A fitted model's guesses

Task: estimate the ML-r2SCAN result for monoclinic Ti3Ni4Sb4 (Pm).
Answer: estimated band gap with SOC 0.03 eV

Task: estimate the ML-HSE06 result for triclinic C18H12Ru6NiS4 (P-1).
Answer: estimated band gap with SOC 1.43 eV

Task: estimate the ML-r2SCAN result for monoclinic SrMg3Si2Te2P8 (P21/c).
Answer: estimated band gap with SOC 1.32 eV

Task: estimate the ML-HSE06 result for B11H16Cu6O6 (P-1).
Answer: estimated band gap with SOC 2.25 eV

Q: What does ML-GW (G0W0 from r2SCAN) give for monoclinic MgZn2Se3 (Cc)?
A: The estimated band gap with SOC is 3.19 eV.

Task: estimate the ML-r2SCAN result for monoclinic La8PtAu2 (C2/m).
Answer: estimated band gap with SOC 0.00 eV

Task: estimate the ML-HSE06 result for vacancy-ordered double perovskite Cs2TiCl6.
Answer: estimated band gap with SOC 3.53 eV

Task: estimate the ML-HSE06 result for tetragonal BaAuInBi2 (I-4m2).
Answer: estimated band gap with SOC 0.00 eV